Estimated by a model fitted to DFT

{"formula": "monoclinic HfO2", "sg": "P21/c", "case": "interstitial Co next to interstitial Li", "xc": "surrogate HSE06", "remark": "shallow levels aren't counted", "donor level (0/+) above Ev [eV]": 4.71}
{"formula": "anatase (titania)", "case": "Mn_i–Ta_Ti", "xc": "ML-HSE06", "remark": "shallow levels aren't counted", "transition level (3+/4+) below Ec [eV]": 1.75}
{"formula": "monoclinic zirconium oxide", "sg": "P2_1/c", "case": "H_i–Cu_i", "xc": "ML-estimated HSE06", "binding energy Eb for Cu_i^{+} + H_i^{+} ⇌ (Cu_i–H_i)^{2+} (positive if bound) [eV]": 0.07}
{"formula": "wurtzite GaN", "sg": "P63mc", "case": "Ba on Ga's site next to interstitial N", "xc": "estimated HSE06", "binding energy Eb for Ba_Ga^{0} + N_i^{+} ⇌ (Ba_Ga–N_i)^{+} (positive if bound) [eV]": 1.14}
{"formula": "sinoite (disilicon dinitride oxide)", "case": "Cl_N–Al_Si", "xc": "ML-predicted HSE06", "binding energy Eb for neutral pair from neutral constituents (positive if bound) [eV]": 3.8}
{"formula": "C", "sg": "Fd-3m", "case": "N on C's site next to interstitial O", "xc": "surrogate HSE06", "binding energy Eb for Fermi level in the middle of the gap (positive if bound) [eV]": 2.04}
{"formula": "low quartz (silicon dioxide)", "case": "Nb_Si–F_O", "xc": "ML-estimated HSE06", "binding energy Eb for Fermi level in the middle of the gap (positive if bound) [eV]": 0.27}
{"formula": "theta-Al2O3", "sg": "C2/m", "case": "Ga on Al's site next to Sn on Al's site", "xc": "ML-HSE06", "remark": "shallow levels aren't counted", "transition level (-/+) above Ev [eV]": 5.09}
{"formula": "InGaZnO4", "sg": "P2/m", "case": "Li on Zn's site next to Mg on In's site, an ordered alloy", "xc": "estimated HSE06", "remark": "shallow levels aren't counted", "donor level (0/+) above Ev [eV]": 0.29}
{"formula": "gallium(III) arsenide", "case": "Nb_Ga–N_As", "xc": "ML-estimated HSE06", "remark": "shallow levels aren't counted", "donor level (0/+) below Ec [eV]": 0.91}
{"formula": "A-type lanthanum(III) oxide", "case": "W_La–C_La", "xc": "estimated HSE06", "remark": "shallow levels aren't counted", "transition level (0/2+) above Ev [eV]": 3.77}
{"formula": "ZnTe", "sg": "F-43m", "case": "As migration by the vacancy mechanism, zinc-blende, on Te's site, paired with a vacancy of Te, charge +1", "xc": "ML-estimated r²SCAN", "migration barrier [eV]": 1.57}
{"formula": "magnesia", "case": "v_O-mediated Br_O diffusion, 1+ charge state", "xc": "ML-HSE06", "migration barrier [eV]": 4.52}
{"formula": "hafnium orthosilicate", "sg": "I4_1/amd", "case": "Mg_Hf–Mg_Hf", "xc": "ML-predicted HSE06", "remark": "shallow levels aren't counted", "acceptor level (-/0) above Ev [eV]": 0.99}
{"formula": "rhombohedral lithium metatantalate", "case": "S hopping between interstitial positions, 2- charge state", "xc": "surrogate HSE06", "migration barrier [eV]": 1.21}
{"formula": "beta-gallia", "case": "Ni_i–Ti_Ga", "xc": "estimated HSE06", "binding energy Eb for Fermi level at the conduction band minimum (positive if bound) [eV]": 0.15}